ThNi2(10-11)/XeIF7(112) was studied in ML-r2SCAN+rVV10 with HSE06 band edges (remark: this method failed a lab check), where its Schottky barrier height for electrons equals 1.03 eV.

Within ML-r2SCAN with HSE06 band edges, C on O's site in Ba2Ca3Te3O11 (P-3m1) (remark: further charges may be stable) is found to have a donor level (+/0) above Ev of 2.41 eV.

I-43d Bi4Ge3O12(110) on I-42d CuInS2(110) was studied in ML-r2SCAN+rVV10 with HSE06 band edges, where its Ev(Bi4Ge3O12) - Ev(CuInS2) equals -1.94 eV.

Within ML-HSE06 hybrid DFT, K2RuCl4F2 (C2/m) is found to have a predicted VBM–CBM gap of 2.25 eV.

Within ML-r2SCAN meta-GGA, a Pt3Rh gate electrode on SiO2 (remark: a learned potential made the glass) is found to have a work of adhesion Wad for rigid separation of 0.46 J m-2.

Within ML-r2SCAN+rVV10 with HSE06 band edges, MnSb(10-10)/NaInS2(10-14) (remark: this method failed a lab check) is found to have a Schottky barrier height for electrons of 0.74 eV.

Within ML-r2SCAN, quasi-harmonic to first order, Sc3MgRu2 (P4/mmm) is found to have an αV/3 at 300 K (r2SCAN) of 9.9 10⁻⁶/K.

Within ML-r2SCAN, quasi-harmonic to first order, K3VO3 (C2/m) is found to have an αV/3 at 300 K (r2SCAN) of 20.9 10⁻⁶/K.

a Be3Ru gate electrode on Al2O3 was studied in ML-r2SCAN meta-GGA (remark: a learned potential made the glass; this method failed a lab check), where its effective gate work function φm,eff equals 3.73 eV.

Within ML-r2SCAN meta-GGA, BeNb6AlZnGa2 (11-20) (R3m) is found to have a work function of 4.21 eV.

Within ML-r2SCAN meta-GGA, YZr4Zn5Ni3Sn (Immm) is found to have an enthalpy of formation of -0.43 eV per atom.

Zr2TaRh3 (Immm) was studied in ML-r2SCAN meta-GGA, where its bulk elastic modulus equals 193 GPa.